Estimates, from a fitted model

# ML-estimated average volume per atom [Å³]; ML-estimated formation enthalpy [eV/atom]
K2S2NSe7: 27.1, -0.31
manganese cobalt tungsten iodide (Mn0.25Co0.75W3I7): 32.6, -0.27
Rb2NaNdB2O6: 14.74, -2.74
MnAlMo4Nb8 intermetallic: 16.76, -0.12
Na7MoC3ReBr4O2: 21.5, -1.07
mercury cerium zirconium selenide (HgCeZr2Se6): 25.6, -1.48
Na17Si6Ni3 (#157): 26.2, -0.10
Ba3H9ISi (#11): 17.19, -0.68
SrMn2.95Co0.05P3O12: 12.38, -2.59
MgH8I2O10: 10.76, -0.95
lanthanum iron boride (LaFe3B2) (#191): 12.49, -0.32
CaRe2H2O9: 13.48, -1.85
PrGdMgGeO7: 12.53, -3.10
PrSi5O8: 13.85, -2.99
HYbO2: 10.54, -2.79
Tl2FeGeTe4: 29.7, -0.23
dysprosium yttrium oxide (Dy3YO): 24.1, -1.29
Hg4GeS6: 23.4, -0.29
Y15Ga44Ni52 intermetallic: 14.82, -0.54
ScC3O2: 12.38, -1.31
K2Sr2Si2O7: 15.47, -3.08
Sr2(IrN2)F2: 15.28, -1.86
CaAl2Ag2 intermetallic: 20.6, -0.27
Si3Pt7: 14.74, -0.62
PO2 (#225): 13.43, -2.08
potassium neodymium tantalum oxide (KNdTa2O7): 14.40, -3.20
V6H11IrO2F3: 8.26, -1.03
Sm2MnAs2: 23.0, -1.27
lanthanum lead telluride (La2PbTe5): 32.4, -1.24
La3Ga0.02B1.98N5: 14.11, -1.53
rubidium potassium tantalum sulfide (Rb2KTaS4) (#2): 31.4, -1.43
Ba4Nd0.08Sm0.92Cu3O12: 14.46, -2.07